Machine-learning estimates, not calculations

| Compound | Case | Method | Pairing energy ((Si_Ge-Feᵢ)¹⁺ from Si_Ge⁰ + Feᵢ¹⁺, positive if bound) [eV] |
|---|---|---|---|
| Ge | Si_Ge-Feᵢ pair | ML-estimated DFT-HSE06 | 0.07 |